Estimates for ideal, clean interfaces

crystal & functional & remark & result \\
\hline
ThTe (110) on top of FeNi (001) & ML-predicted r2SCAN+rVV10 & - & interface separation energy 2.4 J m⁻² \\
rock salt-structured HfC (001)–Al (111) interface & ML-predicted r2SCAN+rVV10 & this method has passed no lab check, and failed one on pairs that react & work of interfacial separation per unit area 2.33 J m⁻² \\
LaSn3 (110) on top of Ga3PO7 (11-20) & ML-predicted r2SCAN+rVV10 & this method failed a lab check: work of separation & interface separation energy 2.33 J m⁻² \\
BaBiO3 (010) on top of CrSi2 (10-10) & ML-predicted r2SCAN+rVV10 & - & interface separation energy 3.28 J m⁻² \\
BaPd (010) on top of K2PtS2 (001) & ML-predicted r2SCAN+rVV10 & this method failed a lab check: work of separation & interface separation energy 0.4 J m⁻² \\
Ni3S2 (10-11) on top of PbTe (100) & ML-predicted r2SCAN+rVV10 & this method failed a lab check: work of separation & interface separation energy 0.65 J m⁻² \\
P63/mmc Mo2GaC(0001) on R-3m Sr2NI(10-14) & ML-predicted r2SCAN+rVV10 & this method failed a lab check: work of separation & interface separation energy 1.41 J m⁻² \\
rock salt-structured LiF (110)–Pd (001) interface & ML-predicted r2SCAN+rVV10 & this method failed a lab check: a work of adhesion's change between two substrates & work of interfacial separation per unit area 0.64 J m⁻² \\
cubic TaN (100) on top of AlGaN2 (110) [wurtzite (10-10)] & ML-predicted r2SCAN+rVV10 & this method failed a lab check: work of separation & interface separation energy 2.32 J m⁻² \\
W2B (101) on top of NiB (010) & ML-predicted r2SCAN+rVV10 & - & interface separation energy 4.58 J m⁻² \\
TiTe2 (0001) on top of AgCuS (001) & ML-predicted r2SCAN+rVV10 & this method failed a lab check: work of separation & interface separation energy 0.59 J m⁻² \\
tugarinovite-structured WO2 (111)–Ir (111) interface & ML-predicted r2SCAN+rVV10 & this method has passed no lab check, and failed one on pairs that react & work of interfacial separation per unit area 2.59 J m⁻² \\
Pm-3m Ti3InN(111) on Im-3m V(110) & ML-predicted r2SCAN+rVV10 & - & interface separation energy 4.69 J m⁻² \\
CaAg (010) on top of YbPd (111) & ML-predicted r2SCAN+rVV10 & - & interface separation energy 2.06 J m⁻² \\
Nb5Si3 (101) on top of Fe3Al2Si4 (010) & ML-predicted r2SCAN+rVV10 & - & interface separation energy 3.65 J m⁻² \\
Ta (110) on top of BiAlO3 (11-20) & ML-predicted r2SCAN+rVV10 & this method failed a lab check: work of separation & interface separation energy 3.63 J m⁻² \\
Hf (10-10) on top of AlN (11-20) & ML-predicted r2SCAN+rVV10 & this method failed a lab check: work of separation & interface separation energy 2.6 J m⁻² \\
Sn-terminated orthorhombic perovskite-structured SrSnO3 (010)–Pt3Sn (111) interface & ML-predicted r2SCAN+rVV10 & this method failed a lab check: a work of adhesion's change between two substrates & work of interfacial separation per unit area 1.71 J m⁻² \\
Zr (0001) on top of PbTe (100) & ML-predicted r2SCAN+rVV10 & this method failed a lab check: work of separation & interface separation energy 2.3 J m⁻² \\
Zr5Al3C (0001) on top of hexagonal C (0001) & ML-predicted r2SCAN+rVV10 & - & interface separation energy 1.14 J m⁻² \\
CoGe (001) on top of CeO2 (111) & ML-predicted r2SCAN+rVV10 & this method failed a lab check: work of separation & interface separation energy 1.71 J m⁻² \\
Tc (0001) on top of TaTe4 (100) & ML-predicted r2SCAN+rVV10 & - & interface separation energy 1.51 J m⁻² \\
Ba2TiSi2O8 (100) on top of Ca3VN3 (010) & ML-predicted r2SCAN+rVV10 & - & interface separation energy 1.27 J m⁻² \\
Ti2AlN (0001) on top of GdTaO4 (010) & ML-predicted r2SCAN+rVV10 & this method failed a lab check: work of separation & interface separation energy 2.37 J m⁻² \\